Q: What does ML-r²SCAN give for Hf2B3 (R-3m)?
A: The formation energy is -0.92 eV per atom.

Q: What does ML-r2SCAN+rVV10 give for ZnMn<sub>3</sub>Cr<sub>8</sub>S<sub>16</sub> (C2/m)?
A: The electron effective mass m* is 1.23 m_0.

Task: estimate the ML-r2SCAN with HSE06 band edges result for magnesium replacing indium (MgIn) in Cu<sub>2</sub>InGaS<sub>4</sub> (I-4) (remark: further charges may be stable).
Answer: transition level ε(0/-) measured from the VBM 0.08 eV

Task: estimate the ML-HSE06 + SOC result for the InP/ZnSTe (Te fraction 0.5625) interface on InP(001) (remark: this method failed a lab check).
Answer: CBM of the second layer relative to the first layer 0.67 eV

Task: estimate the ML-r²SCAN result for Nd<sub>2</sub>Ni<sub>12</sub>As<sub>7</sub> (P-6).
Answer: incompressibility 154 GPa

Q: What does ML-r2SCAN with HSE06's shift give for amorphous silver-silicon-antimony-tellurium (13 at.% Ag, 9 at.% Si, 8 at.% Sb and 70 at.% Te) (remark: a learned potential made the glass; this method failed a lab check)?
A: The estimated optical band gap E<sub>g</sub> from the Tauc plot is 0.44 eV.

Q: What does ML-HSE give for magnesium replacing indium (MgIn) in BiInS<sub>3</sub> (Pnma) (remark: further charges may be stable)?
A: The transition level ε(0/-) measured from the VBM is 0.22 eV.

Task: estimate the ML-r2SCAN+rVV10 result for amorphous Si65Al22Ba13 oxide (remark: a learned potential made the glass).
Answer: Young's modulus E 65 GPa

Q: What does ML-HSE06 + SOC give for the AlP/InGaP (In fraction 0.25) interface on GaAs(001) (remark: this method failed a lab check)?
A: The CBM of the second layer relative to the first layer is 0.55 eV.

Task: estimate the ML-r²SCAN result for BaPb<sub>2</sub>(SO<sub>4</sub>)<sub>3</sub> (P3).
Answer: hole effective mass 5.3 m_0

Task: estimate the ML-r2SCAN+rVV10 result for LaPdBi2 (I4/mmm).
Answer: incompressibility 66 GPa

Task: estimate the ML-r2SCAN+rVV10 result for amorphous Ti<sub>17.8</sub>Hf<sub>8.4</sub>Ta<sub>6.1</sub>O<sub>67.7</sub> (remark: a learned potential made the glass).
Answer: density ρ 6.29 g/cm^3

Q: What does ML-r²SCAN give for a VFe<sub>2</sub>Ir(0 0 1) slab (I-4m2)?
A: The work function Φ is 4.37 eV.

Task: estimate the ML-HSE result for MgWO<sub>4</sub> (P2/c).
Answer: high-frequency relative permittivity 3.91

Task: estimate the ML-r²SCAN result for Gd12Nb3SbO28 (C2/m).
Answer: formation energy -3.47 eV per atom

Task: estimate the ML-r²SCAN result for a GdMg(1 1 0) slab (Pbcm).
Answer: work function Φ 3.41 eV

Q: What does ML-r2SCAN+U give for Hg(AsO)<sub>2</sub>(PO<sub>4</sub>)<sub>2</sub> (P2<sub>1</sub>/c)?
A: The incompressibility is 57 GPa.

Task: estimate the ML-r²SCAN result for a dilute La dopant in A15 W.
Answer: heat of solution ΔH<sub>sol</sub> from the pure element 5.23 eV

Q: What does ML-r²SCAN give for Nd<sub>3</sub>SiNi<sub>3</sub>As<sub>2</sub> (I4/mmm)?
A: The formation energy is -1.00 eV per atom.

Q: What does ML-r²SCAN give for Y<sub>6</sub>VNiSb<sub>4</sub>Te<sub>4</sub> (P4/mmm)?
A: The incompressibility is 65 GPa.

Task: estimate the ML-r2SCAN and HSE06 result for BaCa<sub>3</sub>Zn<sub>2</sub>O<sub>6</sub> (Cm).
Answer: static dielectric constant ε<sub>0</sub> 16.4

Q: What does ML-HSE give for Sc<sub>4</sub>BN<sub>5</sub> (Cmc2<sub>1</sub>)?
A: The estimated VBM–CBM gap is 1.11 eV.

Task: estimate the ML-r²SCAN result for a Pb<sub>2</sub>ScSbSe<sub>6</sub>(1 0 -1) slab (P1).
Answer: ionisation energy 5.26 eV

Task: estimate the ML-r2SCAN+rVV10 with HSE06 band edges result for the CuZn(110)/AlN(10−10) (wurtzite type) interface.
Answer: n-type SBH 3.08 eV

Task: estimate the ML-HSE result for Ta<sub>4</sub>TeSeO<sub>16</sub> (C2/m).
Answer: estimated VBM–CBM gap 3.40 eV

Task: estimate the ML-r2SCAN+rVV10 with HSE06 band edges result for Fm-3m Ag(111) on P212121 BaGeO3(001) (remark: this method failed a lab check).
Answer: n-type SBH 1.73 eV

Task: estimate the ML-r2SCAN with HSE06's shift result for amorphous Zr<sub>28.2</sub>Al<sub>3.8</sub>B<sub>2.4</sub>O<sub>65.6</sub> (remark: a learned potential made the glass; this method failed a lab check).
Answer: estimated optical band gap E<sub>g</sub> from the Tauc plot 5.15 eV

Task: estimate the ML-r2SCAN+rVV10 result for single-layer SnO in contact with HfSiS.
Answer: rigid work of separation 0.25 J m-2

Task: estimate the ML-r2SCAN0 result for Sr<sub>2</sub>YNpO<sub>6</sub> (P-1).
Answer: formation energy -3.51 eV per atom

Q: What does ML-r²SCAN give for ScRh on GaSb(110)?
A: The interface energy per unit area is 0.43 J m-2.

Q: What does ML-r2SCAN+rVV10 give for monolayer WSi2N4 on Fe(100)?
A: The rigid work of separation is 0.44 J m-2.

Q: What does ML-r²SCAN give for LiBaSnTaO<sub>6</sub> (R3)?
A: The high-frequency relative permittivity is 4.21.